Q: What does ML-r2SCAN+U shifted to the HSE06 gap give for K2CaO4 in Cmcm?
A: The index of refraction along c at a wavelength of 589 nm is 1.67.

Task: estimate the ML-r2SCAN+rVV10 shifted to the HSE06 gap result for rhombohedral Na3Y3HfS8 in R-3m.
Answer: index of refraction along c at a wavelength of 589 nm 2.22

Q: What does ML-r2SCAN+rVV10 shifted to the HSE06 gap give for monoclinic Sr4W3S7 in Pc?
A: The index of refraction along c at a wavelength of 589 nm is 3.31.

Q: What does ML-r2SCAN shifted to the HSE06 gap give for trigonal Cs3K(SeO4)2 in P-3m1?
A: The index of refraction along c at a wavelength of 589 nm is 1.64.

Task: estimate the ML-r2SCAN shifted to the HSE06 gap result for CsRbTiN2O in P212121.
Answer: index of refraction along c at a wavelength of 589 nm 2.07

Q: What does ML-r2SCAN shifted to the HSE06 gap give for tetragonal Hf2N2Te in I4/mmm?
A: The index of refraction along c at a wavelength of 589 nm is 3.06.

Task: estimate the ML-r2SCAN shifted to the HSE06 gap result for trigonal CaSn(PO4)2 in P-3.
Answer: index of refraction along c at a wavelength of 589 nm 1.72

Q: What does ML-r2SCAN shifted to the HSE06 gap + spin-orbit coupling give for orthorhombic BiIn2Te4I in Pnma?
A: The index of refraction along c at a wavelength of 589 nm is 4.06.